# Values estimated by a neural network for known or invented materials (not calculations)

Crystal, Space group, Theory, Interband part of Im ε(ω) at a photon energy of 1.5 eV
YAs5Sc7, "P1, No. 1", ML-r2SCAN meta-GGA, 12.4
Ca2Ge6Pt3Rh4O, Pm, ML-r2SCAN meta-GGA, 20.3
Sc2AuZn3, Pmm2, ML-r2SCAN meta-GGA, 18.7
B4CuZn3, "R-3m, No. 166", ML-r2SCAN meta-GGA, 15.7
Ta12In2Fe6As3Pt, "P3m1, No. 156", ML-r2SCAN meta-GGA, 30.6
BaPd2Ir, P63/mmc, ML-r2SCAN meta-GGA, 20.2
Ba6IrSe2I3, "C2/m, No. 12", ML-r²SCAN+rVV10, 1.67
Bi2SrCu4Ge4, "Immm, No. 71", ML-r2SCAN meta-GGA, 26.5
Al6Rh5Ir, "Cmmm, No. 65", ML-r2SCAN meta-GGA, 17.9
Pt5Bi, "C2/m, No. 12", ML-r2SCAN meta-GGA, 39.1
Rh5Al3, "P4/mmm, No. 123", ML-r2SCAN meta-GGA, 25.1
V5B4, Immm, ML-r2SCAN meta-GGA, 27.5